Task: estimate the ML-r2SCAN+rVV10 result for MoSe<sub>2</sub>(0001)/AlN(10-10) (remark: this method failed a lab check).
Answer: work of separation 0.48 J/m²

Task: estimate the ML-r2SCAN+rVV10 result for Ga<sub>7</sub>Te<sub>10</sub>(01-12)/AcOF(100) [P4/nmm] (remark: this method failed a lab check).
Answer: work of separation 0.69 J/m²

Task: estimate the ML-r2SCAN+rVV10 result for MoSe<sub>2</sub>(0001)/Ge(100), fit 2 (remark: this method failed a lab check).
Answer: work of separation 0.43 J/m²

Task: estimate the ML-r2SCAN+rVV10 result for KI(100)/InP(110), fit 2 (remark: this method failed a lab check).
Answer: work of separation 0.25 J/m²

Q: What does ML-r2SCAN+rVV10 give for P-3m1 AgScSe2(10-10) on Fm-3m PbF2(110) (remark: this method failed a lab check)?
A: The work of separation is 0.85 J/m².

Q: What does ML-r2SCAN+rVV10 give for I41/amd YSi2(001) on Pm-3m TmTl(100), fit 3 (remark: this method failed a lab check)?
A: The work of separation is 3.14 J/m².

Task: estimate the ML-r2SCAN+rVV10 result for Fd-3m YIr2(110) on Pm-3m YAg(110) (remark: this method failed a lab check).
Answer: work of separation 3.69 J/m²

Q: What does ML-r2SCAN+rVV10 give for P-3m1 SrMg2N2(0001) on P-3m1 HfS2(0001) (remark: this method failed a lab check)?
A: The work of separation is 0.67 J/m².

Task: estimate the ML-r2SCAN+rVV10 result for Ag<sub>2</sub>O(110)/AlGaN<sub>2</sub>(100) [wurtzite (11-20)] (remark: this method failed a lab check).
Answer: work of separation 2.06 J/m²

Task: estimate the ML-r2SCAN+rVV10 result for Pt<sub>2</sub>Te<sub>3</sub>(0001)/B<sub>6</sub>P(10-11) (remark: this method failed a lab check).
Answer: work of separation 1.11 J/m²

Task: estimate the ML-r2SCAN+rVV10 result for orthorhombic SrZrO<sub>3</sub>(001)/SrY<sub>2</sub>O<sub>4</sub>(001) (remark: this method failed a lab check).
Answer: work of separation 1.88 J/m²

Task: estimate the ML-r2SCAN+rVV10 result for Bi(0001)/AgCl(100) (remark: this method failed a lab check).
Answer: work of separation 0.49 J/m²